| Formula | Space group | Functional | Plasmonic quality factor −ε1/ε2 at 633 nm |
|---|---|---|---|
| Ca2Ti5Au5 | #47 | ML-DFT-r2SCAN | 0.18 |
| Ir3Ga3Si4 | #229 | ML-DFT-r2SCAN | 0.06 |
| Mg7In3 | #165 | ML-DFT-r2SCAN | 1.42 |
| LaAlGa6Pt | I-43m | ML-DFT-r2SCAN | 0.32 |
| ordered Sr0.125Ca0.875Y4In5 | #123 | ML-DFT-r2SCAN | 0.10 |
| SmPdCd | Pnma | ML-DFT-r2SCAN | 0.24 |
| TaPt2B | #2 | ML-DFT-r2SCAN | 0.01 |
| Y2Sc8Fe2Cu3 | #123 | ML-DFT-r2SCAN | 0.21 |
| LaTiRh | #189 | ML-DFT-r2SCAN | 0.08 |
| CoCr2Hf4 | #71 | ML-DFT-r2SCAN | 0.01 |
| CaPdIr | #187 | ML-DFT-r2SCAN | 0.11 |
| Pt3AlB | R-3c | ML-DFT-r2SCAN | 0.02 |
| SrRhAgGe | #129 | ML-DFT-r2SCAN | 0.33 |
| Sc4AsSe2S | P2/m | ML-DFT-r2SCAN | 0.11 |
| YInGaCoRu | #187 | ML-DFT-r2SCAN | 0.22 |
| LaAgAl3 | #107 | ML-DFT-r2SCAN | 0.09 |